Q: What does ML-r²SCAN, quasi-harmonic to first order give for V6CoMg (No. 200)?
A: The mean linear thermal expansion at 300 K by r2SCAN is 8 10⁻⁶/K.

Q: What does ML-r²SCAN, quasi-harmonic to first order give for Na4Si23 (No. 223)?
A: The mean linear thermal expansion at 300 K by r2SCAN is 9 10⁻⁶/K.

Q: What does ML-r²SCAN, quasi-harmonic to first order give for CsAsSe3 (No. 4)?
A: The mean linear thermal expansion at 300 K by r2SCAN is 28 10⁻⁶/K.

Q: What does ML-r²SCAN give for Fe4SnAs12 (No. 204)?
A: The mean linear thermal expansion at 300 K is 11 ppm/K.

Q: What does ML-r²SCAN give for GaSbO4 (C2/m)?
A: The mean linear thermal expansion at 300 K is 4 ppm/K.

Q: What does ML-r²SCAN give for ordered LaSb0.125As0.875 (No. 216)?
A: The mean linear thermal expansion at 300 K is 9 ppm/K.

Q: What does ML-r²SCAN, quasi-harmonic to first order give for GdIn2O4 (No. 185)?
A: The mean linear thermal expansion at 300 K by r2SCAN is 7 10⁻⁶/K.

Task: estimate the ML-r²SCAN result for Hf9Al2WN16 (P1).
Answer: mean linear thermal expansion at 300 K 6 ppm/K

Task: estimate the ML-r²SCAN, quasi-harmonic to first order result for ordered Al0.75Ga0.25 (No. 38).
Answer: mean linear thermal expansion at 300 K by r2SCAN 20 10⁻⁶/K

Task: estimate the ML-r²SCAN, quasi-harmonic to first order result for Li4PtGeO6 (No. 5).
Answer: mean linear thermal expansion at 300 K by r2SCAN 16 10⁻⁶/K

Task: estimate the ML-r²SCAN, quasi-harmonic to first order result for B2 CeAl.
Answer: mean linear thermal expansion at 300 K by r2SCAN 12 10⁻⁶/K

Task: estimate the ML-r²SCAN, quasi-harmonic to first order result for LuHfO3F (No. 4).
Answer: mean linear thermal expansion at 300 K by r2SCAN 7 10⁻⁶/K

Task: estimate the ML-r²SCAN+rVV10, quasi-harmonic to first order result for AsSc3Te2 (No. 71).
Answer: mean linear thermal expansion at 300 K by r2SCAN 13 10⁻⁶/K

Task: estimate the ML-r²SCAN result for LaCu5Si15Mo7 (No. 69).
Answer: mean linear thermal expansion at 300 K 8 ppm/K

Q: What does ML-r²SCAN give for HfMn6Ge6 (No. 191)?
A: The mean linear thermal expansion at 300 K is 12 ppm/K.

Task: estimate the ML-r²SCAN, quasi-harmonic to first order result for Al2Dy2N3 (No. 12).
Answer: mean linear thermal expansion at 300 K by r2SCAN 7 10⁻⁶/K

Task: estimate the ML-r²SCAN, quasi-harmonic to first order result for Ag2ZnSiTe4 (No. 82).
Answer: mean linear thermal expansion at 300 K by r2SCAN 9 10⁻⁶/K

Task: estimate the ML-r²SCAN result for LiAlP2Se6 (P-31c).
Answer: mean linear thermal expansion at 300 K 17 ppm/K

Q: What does ML-r²SCAN give for CaIn2Si2 (P-3m1)?
A: The mean linear thermal expansion at 300 K is 13 ppm/K.

Task: estimate the ML-r²SCAN+U result for Ta2VO6 (No. 136).
Answer: mean linear thermal expansion at 300 K 4 ppm/K

Q: What does ML-r²SCAN, quasi-harmonic to first order give for Ti4Ru8In3 (I4/mmm)?
A: The mean linear thermal expansion at 300 K by r2SCAN is 8 10⁻⁶/K.

Q: What does ML-r²SCAN+rVV10, quasi-harmonic to first order give for Dy2SiSb4 (No. 115)?
A: The mean linear thermal expansion at 300 K by r2SCAN is 13 10⁻⁶/K.

Q: What does ML-r²SCAN give for MgCo8Ru3 (P-3m1)?
A: The mean linear thermal expansion at 300 K is 10 ppm/K.

Q: What does ML-r²SCAN, quasi-harmonic to first order give for Be3TaN3 (No. 194)?
A: The mean linear thermal expansion at 300 K by r2SCAN is 6 10⁻⁶/K.